Predictions of a model fitted to DFT for real and hypothetical materials (not calculations)

When Sc35Ta4Ga7Si15 [P-4] is calculated with ML-r²SCAN, the bulk modulus is 94 GPa.
We ran ML-r²SCAN on Na4Nb2GeSeS6 [P1] and found that its electron band mass is 1.01 mₑ.
We ran ML-r2SCAN+rVV10 on C2/c GdNbO4(010) covered by Pm-3m Fe4N(100) (remark: this method failed a lab check) and found that its work of separation per unit area is 1.66 J m-2.
When O10S3Sc2 [P21/m, #11] is calculated with ML-r²SCAN, the electron band mass is 5.9 mₑ.